C2F2GaGdO6 (space group P2_12_12, no. 18) was studied in ML-r2SCAN meta-GGA, where its hole effective mass equals 9 m_0.

Within ML-r2SCAN meta-GGA, MnPb2S5Y (space group Cmc2_1, no. 36) is found to have a hole effective mass of 1.5 m_0.

Within ML-r2SCAN+rVV10, SrInGaSe4 (space group R-3) is found to have a hole effective mass of 1.4 m_0.

AlCaGeInO8Ti (space group P1, no. 1) was studied in ML-r2SCAN meta-GGA, where its hole effective mass equals 5 m_0.

Mg6Mn2O10V (space group P2/c, no. 13) was studied in ML-r2SCAN+U, where its hole effective mass equals 10 m_0.

Within ML-r2SCAN meta-GGA, Ca4P2O (space group P-4m2) is found to have a hole effective mass of 0.8 m_0.

Within ML-r2SCAN meta-GGA, Br2F7OSn4 (space group C2/m, no. 12) is found to have a hole effective mass of 1.9 m_0.

Bi2Ca2SSr2 (space group I4/mmm, no. 139) was studied in ML-r2SCAN+rVV10, where its hole effective mass equals 0.4 m_0.